Estimates for ideal, clean interfaces

{"compound": "orthorhombic Ba3P4 (110) with an orthorhombic RuSb2 (010) overlayer", "method": "ML-predicted r2SCAN+rVV10", "work of separation per unit area [J m⁻²]": 0.86}
{"compound": "cubic LiAlSi (110) with a monoclinic BaBiO3 (010) overlayer", "method": "ML-predicted r2SCAN+rVV10", "work of separation per unit area [J m⁻²]": 2.77}
{"compound": "tetragonal CaHBr (001) with a hexagonal LiPd (10-10) overlayer", "method": "ML-predicted r2SCAN+rVV10", "remark": "this method failed a lab check: work of separation", "work of separation per unit area [J m⁻²]": 0.55}
{"compound": "tetragonal AlInAs2 (100) [zincblende (110)] with a tetragonal LaOCl (001) overlayer", "method": "ML-predicted r2SCAN+rVV10", "work of separation per unit area [J m⁻²]": 0.43}
{"compound": "cubic CoSi2 (111) with a tetragonal Gd2BiO2 (001) overlayer", "method": "ML-predicted r2SCAN+rVV10", "work of separation per unit area [J m⁻²]": 2.5}
{"compound": "orthorhombic SrZnO2 (100) with a hexagonal Be (0001) overlayer", "method": "ML-predicted r2SCAN+rVV10", "remark": "this method failed a lab check: work of separation", "work of separation per unit area [J m⁻²]": 1.8}
{"compound": "tetragonal CdSnP2 (110) with an orthorhombic BaZnF4 (010) overlayer", "method": "ML-predicted r2SCAN+rVV10", "work of separation per unit area [J m⁻²]": 0.6}
{"compound": "P63/mmc NiSb(10-11) on Fm-3m Ag(111)", "method": "ML-predicted r2SCAN+rVV10", "work of separation per unit area [J m⁻²]": 1.91}